Estimates from a network trained on simulations for materials that may not exist (not first-principles results).

Within an ML model of the study of a defect (r²SCAN+rVV10, against HSE06's band edges), an Al atom occupying a Be lattice site in Mg3BeTe4 (No. 215) (remark: further charges may be stable) is found to have an E_form (mid-gap Fermi level, growth conditions favoring the defect) of 0.0 eV.

Within an ML model of the study of a defect (r²SCAN+rVV10, against HSE06's band edges), Cu in an interstitial position in Pb2InI (No. 166) (remark: further charges may be stable) is found to have an E_form (mid-gap Fermi level, growth conditions favoring the defect) of 1.1 eV.

Within an ML model of the study of a defect (r²SCAN+rVV10, against HSE06's band edges), a Cl atom occupying a S lattice site in As4S3 (No. 62) (remark: further charges may be stable) is found to have an E_form (mid-gap Fermi level, growth conditions favoring the defect) of 1.2 eV.

Within ML-r²SCAN with HSE06 band edges, a Na atom occupying a Sr lattice site in SrGeO3 (No. 15) (defect formation energy minimized over growth conditions) (remark: further charges may be stable) is found to have a midgap formation energy of 0.9 eV.

An O atom occupying a P lattice site in AlGeP (No. 156) (defect formation energy minimized over growth conditions) was studied in ML-r²SCAN with HSE06 band edges (remark: further charges may be stable), where its midgap formation energy equals 2.5 eV.

Within ML-r²SCAN+rVV10 with HSE06 band edges, a Pr atom occupying an Ag lattice site in AgAlGeTe4 (No. 82) (defect formation energy minimized over growth conditions) (remark: further charges may be stable) is found to have a midgap formation energy of 2.6 eV.

A Se vacancy in LaAsSe3 (No. 33) (defect formation energy minimized over growth conditions) was studied in ML-r²SCAN with HSE06 band edges (remark: further charges may be stable), where its midgap formation energy equals 1.3 eV.

A native Ca interstitial in Ca3CdO4 (No. 59) (defect formation energy minimized over growth conditions) was studied in ML-r²SCAN+rVV10 with HSE06 band edges (remark: further charges may be stable), where its midgap formation energy equals 2.3 eV.

H in an interstitial position in olivine-type Ca2GeO4 was studied in an ML model of the study of a defect (r²SCAN, against HSE06's band edges) (remark: further charges may be stable), where its E_form (mid-gap Fermi level, growth conditions favoring the defect) equals 0.6 eV.

Within ML-r²SCAN+rVV10 with HSE06 band edges, an In vacancy in In2TeS2 (No. 3) (defect formation energy minimized over growth conditions) (remark: further charges may be stable) is found to have a midgap formation energy of 2.0 eV.

Within ML-r²SCAN+rVV10 with HSE06 band edges, a Co atom occupying an As lattice site in As2Se2S (No. 12) (defect formation energy minimized over growth conditions) (remark: further charges may be stable) is found to have a midgap formation energy of 0.6 eV.

Within ML-r²SCAN+rVV10 with HSE06 band edges, a native Mg interstitial in Mg4TeS3 (No. 160) (defect formation energy minimized over growth conditions) (remark: further charges may be stable) is found to have a midgap formation energy of 1.5 eV.

A Pd-on-Te antisite defect in Na8Pd4TeS7 (No. 1) (defect formation energy minimized over growth conditions) was studied in ML-r²SCAN with HSE06 band edges (remark: further charges may be stable), where its midgap formation energy equals 1.2 eV.

H in an interstitial position in CuAlSi2As4 (No. 82) was studied in an ML model of the study of a defect (r²SCAN, against HSE06's band edges) (remark: further charges may be stable), where its E_form (mid-gap Fermi level, growth conditions favoring the defect) equals 1.8 eV.

Within ML-r²SCAN with HSE06 band edges, a N atom occupying an O lattice site in LuVO4 (No. 141) (defect formation energy minimized over growth conditions) (remark: further charges may be stable) is found to have a midgap formation energy of 3.0 eV.

Within ML-r²SCAN with HSE06 band edges, S on Be's site in Be3SbAs7S9 (P-6m2) (in the growth that favours it most) (remark: further charges may be stable) is found to have a midgap formation energy of 1.6 eV.

A Se vacancy in Sb2Se3 (No. 14) (defect formation energy minimized over growth conditions) was studied in ML-r²SCAN+rVV10 with HSE06 band edges (remark: further charges may be stable), where its midgap formation energy equals 0.9 eV.

Within an ML model of the study of a defect (r²SCAN, against HSE06's band edges), a N atom occupying a P lattice site in GaAl3P4 (No. 215) (remark: further charges may be stable) is found to have an E_form (mid-gap Fermi level, growth conditions favoring the defect) of 1.4 eV.

Within ML-r²SCAN with HSE06 band edges, a Ge atom occupying an Al lattice site in CuAl3P2Se2 (No. 115) (defect formation energy minimized over growth conditions) (remark: further charges may be stable) is found to have a midgap formation energy of 0.8 eV.

Within ML-r²SCAN with HSE06 band edges, a Ho atom occupying a Cd lattice site in CdBeSe2 (No. 33) (defect formation energy minimized over growth conditions) (remark: further charges may be stable) is found to have a midgap formation energy of 1.0 eV.

An Al atom occupying a Sn lattice site in Zn2SnO4 (No. 65) (defect formation energy minimized over growth conditions) was studied in ML-r²SCAN with HSE06 band edges (remark: further charges may be stable), where its midgap formation energy equals 1.6 eV.

Within ML-r²SCAN+rVV10 with HSE06 band edges, an I atom occupying a S lattice site in Bi4Se3S3 (No. 26) (defect formation energy minimized over growth conditions) (remark: further charges may be stable) is found to have a midgap formation energy of 0.5 eV.

An Al atom occupying a Mg lattice site in MgMoO4·H2O (No. 2) (defect formation energy minimized over growth conditions) was studied in ML-r²SCAN with HSE06 band edges (remark: further charges may be stable), where its midgap formation energy equals 0.1 eV.

A native O interstitial in Lu6YIn5O18 (No. 8) (defect formation energy minimized over growth conditions) was studied in ML-r²SCAN with HSE06 band edges (remark: further charges may be stable), where its midgap formation energy equals 2.0 eV.

A native S interstitial in Cd8Te7S (No. 2) (defect formation energy minimized over growth conditions) was studied in ML-r²SCAN+rVV10 with HSE06 band edges (remark: further charges may be stable), where its midgap formation energy equals 1.4 eV.

A Cu atom occupying a Cd lattice site in Cd3BeTe4 (No. 121) (defect formation energy minimized over growth conditions) was studied in ML-r²SCAN+rVV10 with HSE06 band edges (remark: further charges may be stable), where its midgap formation energy equals 0.0 eV.

Within ML-r²SCAN with HSE06 band edges, O vacancy in RbK2NaIn4O8 (R-3m) (in the growth that favours it most) (remark: further charges may be stable) is found to have a midgap formation energy of 0.3 eV.

Au on Al's site in Ga3AlN4 (Cm) was studied in an ML model of the study of a defect (r²SCAN, against HSE06's band edges) (remark: further charges may be stable), where its E_form (mid-gap Fermi level, growth conditions favoring the defect) equals 6.5 eV.

Within ML-r²SCAN with HSE06 band edges, Ca in an interstitial position in CuGaSnSe4 (No. 82) (defect formation energy minimized over growth conditions) (remark: further charges may be stable) is found to have a midgap formation energy of 2.1 eV.

Ca vacancy in BaCaMg3Hg3Se8 (P-43m) (in the growth that favours it most) was studied in ML-r²SCAN with HSE06 band edges (remark: further charges may be stable), where its midgap formation energy equals 1.5 eV.

Within ML-r²SCAN with HSE06 band edges, a Si atom occupying an Al lattice site in Al2Hf4O11 (No. 15) (defect formation energy minimized over growth conditions) (remark: further charges may be stable) is found to have a midgap formation energy of -0.8 eV.

H in an interstitial position in AlGa2Te3 (No. 12) (defect formation energy minimized over growth conditions) was studied in ML-r²SCAN+rVV10 with HSE06 band edges (remark: further charges may be stable), where its midgap formation energy equals 1.5 eV.